{"formula": "AuBiNa2O4", "sg": "P1", "xc": "ML-r2SCAN", "hole mass [m_e]": 2.05}